Estimated by a model fitted to DFT

- P-3m1 PdTe2(0001) on P63/mmc Ti2AlC(0001): ML-estimated r2SCAN+rVV10 ideal work of separation 3.12 J m⁻²
- Ti2O(0001) [P-3m1] on AlAs(111)A [F-43m]: ML-estimated r2SCAN+rVV10 (remark: this method failed a lab check: work of separation) ideal work of separation 2.93 J m⁻²
- LaMg3(111) [Fm-3m] on AgGaSe2(101) [I-42d]: ML-estimated r2SCAN+rVV10 (remark: this method failed a lab check: work of separation) ideal work of separation 2.31 J m⁻²
- Bi(01-12) [R-3m] on TbAs(100) [Fm-3m]: ML-estimated r2SCAN+rVV10 ideal work of separation 0.65 J m⁻²
- InGaZnO4(11-20) [R3m] on CaI2(0001) [P-3m1]: ML-estimated r2SCAN+rVV10 ideal work of separation 0.34 J m⁻²
- Mo(110) [Im-3m] on MgSiAs2(001) [I-42d]: ML-estimated r2SCAN+rVV10 (remark: this method failed a lab check: work of separation) ideal work of separation 3.12 J m⁻²
- Ru2B3(10-12) [P6_3/mmc] on Pa(110) [I4/mmm]: ML-estimated r2SCAN+rVV10 ideal work of separation 5.03 J m⁻²
- TiIr3(111) [Pm-3m] on LaMg3(111) [Fm-3m]: ML-estimated r2SCAN+rVV10 ideal work of separation 3.61 J m⁻²
- Hf(0001)/HfN(110) (rock salt type) interface: ML-estimated r2SCAN+rVV10 (remark: this method has passed no lab check, and failed one on pairs that react) ideal work of separation 3.76 J m⁻²
- CuZn(110) on C(110) (diamond structure): ML-estimated r2SCAN+rVV10 (remark: this method failed its lab check) ideal work of separation 2.97 J m⁻²
- AlNbO4(20-1) [C2/m] on HfO2(010) [Pbca]: ML-estimated r2SCAN+rVV10 ideal work of separation 1.23 J m⁻²
- F-43m BN(111)A on R-3c IrF3(0001): ML-estimated r2SCAN+rVV10 ideal work of separation 3.36 J m⁻²
- TiSi2(001) [Cmcm] on Nb2B3(010) [Cmcm]: ML-estimated r2SCAN+rVV10 ideal work of separation 3.79 J m⁻²
- F-43m ZnS(100) on Cmcm NaAlF4(010): ML-estimated r2SCAN+rVV10 ideal work of separation 0.49 J m⁻²
- BaPd(010) [Cmcm] on ScPdSb(110) [F-43m]: ML-estimated r2SCAN+rVV10 (remark: this method failed a lab check: work of separation) ideal work of separation 1.31 J m⁻²
- Fd-3m YIr2(110) on P2/c InTaO4(010): ML-estimated r2SCAN+rVV10 (remark: this method failed a lab check: work of separation) ideal work of separation 2.06 J m⁻²
- P21212 Pd7Se4(110) on Cmcm Y3Ge4(001): ML-estimated r2SCAN+rVV10 ideal work of separation 2.84 J m⁻²
- TaO2(100) [P4_2/mnm] on Cu(100) [Fm-3m]: ML-estimated r2SCAN+rVV10 ideal work of separation 0.83 J m⁻²
- Fm-3m AcH2(111) on P6/mmm YGa2(11-20): ML-estimated r2SCAN+rVV10 ideal work of separation 1.96 J m⁻²
- P63/mmc Mo2GaC(0001) on R-3c Ga2O3(01-12): ML-estimated r2SCAN+rVV10 (remark: this method failed a lab check: work of separation) ideal work of separation 2.87 J m⁻²
- K2Pt(110) [Fm-3m] on BaF2(110) [Fm-3m]: ML-estimated r2SCAN+rVV10 ideal work of separation 0.52 J m⁻²
- Cmcm CaTi2O4(010) on Pmmn CuTe(001): ML-estimated r2SCAN+rVV10 ideal work of separation 1 J m⁻²
- TaB2(0001) [P6/mmm] on ZrSi(111) [Cmcm]: ML-estimated r2SCAN+rVV10 ideal work of separation 4.34 J m⁻²
- B6As(0001) [R-3m] on Sc2O2S(0001) [P6_3/mmc]: ML-estimated r2SCAN+rVV10 ideal work of separation 2.08 J m⁻²
- I4/mmm VNi3(101) on Fm-3m Co2MnSi(110): ML-estimated r2SCAN+rVV10 ideal work of separation 4.66 J m⁻²
- P63/mmc Mo2GaC(10-12) on P6/mmm NbAu2(10-10): ML-estimated r2SCAN+rVV10 ideal work of separation 4.36 J m⁻²
- I-4 Ni3P(100) on P6/mmm HfB2(10-11): ML-estimated r2SCAN+rVV10 ideal work of separation 4.08 J m⁻²
- Ni3P(110) [I-4] on HfH2(101) [I4/mmm]: ML-estimated r2SCAN+rVV10 ideal work of separation 2.89 J m⁻²
- P63/mmc Ta3AlC2(0001) on P42/n Hf3Ge(110): ML-estimated r2SCAN+rVV10 ideal work of separation 4.98 J m⁻²
- Im-3m V(111) on Pm-3m RuAl(100): ML-estimated r2SCAN+rVV10 ideal work of separation 7.29 J m⁻²
- ThSe(100) [Fm-3m] on BaTiO3(110) [P4mm]: ML-estimated r2SCAN+rVV10 (remark: this method failed a lab check: work of separation) ideal work of separation 1.6 J m⁻²
- Ag(001)/TaN-terminated TaN(10−11) (tungsten carbide structure) interface: ML-estimated r2SCAN+rVV10 (remark: this method has passed no lab check, and failed one on pairs that react) ideal work of separation 2.03 J m⁻²